Estimated by a model fitted to DFT

{"compound": "SnF3 (100) (Fm-3m) grown on CdS (100) (F-43m)", "method": "surrogate r2SCAN+rVV10", "work of separation W_sep [J/m²]": 0.48}
{"compound": "Ti2O3 (0001) (R-3c) grown on PbSe (100) (Fm-3m)", "method": "surrogate r2SCAN+rVV10", "remark": "this method failed a lab check: work of separation", "work of separation W_sep [J/m²]": 1.29}
{"compound": "KCuO2 (010) (Cmcm) grown on TlCl (100) (Pm-3m)", "method": "surrogate r2SCAN+rVV10", "work of separation W_sep [J/m²]": 0.49}
{"compound": "F-43m AlAs(110) on P63/mmc InGaO3(0001)", "method": "surrogate r2SCAN+rVV10", "work of separation W_sep [J/m²]": 1.9}
{"compound": "MgPd (110) (Pm-3m) grown on CoSb3 (110) (Im-3)", "method": "surrogate r2SCAN+rVV10", "remark": "this method failed a lab check: work of separation", "work of separation W_sep [J/m²]": 1.91}
{"compound": "YbIn (100) (Pm-3m) grown on Ga2AsP (100) (P-4m2) [zincblende (110)]", "method": "surrogate r2SCAN+rVV10", "remark": "this method failed a lab check: work of separation", "work of separation W_sep [J/m²]": 1.79}
{"compound": "HfTe5 (010) (Cmcm) grown on FePt (101) (P4/mmm)", "method": "surrogate r2SCAN+rVV10", "work of separation W_sep [J/m²]": 0.99}
{"compound": "AlB2 (0001) (P6/mmm) grown on ZnSiN2 (100) (Pna21)", "method": "surrogate r2SCAN+rVV10", "remark": "this method failed a lab check: work of separation", "work of separation W_sep [J/m²]": 2.26}